Rough figures, taken from calculations and perturbed at random

We ran approximate HSE06 hybrid DFT on Zr on Hf's site next to interstitial Li in monoclinic HfO2 (space group P21/c) (remark: some electrons of Zr_Hf–Li_i(-1) may be the host's own; some electrons of Li_i(-1) may be the host's own) and found that its binding energy (isolated defects minus complex) for Fermi level at the conduction band minimum is 0.48 eV.
When Si on Ga's site next to Sn on Ga's site in wurtzite GaN (space group P63mc) is calculated with approximate HSE06 hybrid DFT, the binding energy (isolated defects minus complex) for Si_Ga• + Sn_Ga• → (Si_Ga–Sn_Ga)•• is -0.57 eV.
We ran approximate HSE06 hybrid DFT on an O–Be defect pair (O_i–Be_Si) in 4H-carborundum (space group P6_3mc) (remark: Be_Si–O_i can rearrange into a lower defect) and found that its binding energy (isolated defects minus complex) for neutral defects is 3.06 eV.
When a Li–Ga defect pair (Li_i–Ga_Si) in α-quartz silicon(IV) oxide is calculated with approximate HSE06 hybrid DFT (remark: Ga_Si–Li_i can rearrange into a lower defect), the binding energy (isolated defects minus complex) for Ga_Si′ + Li_i• → (Ga_Si–Li_i)× is 0.78 eV.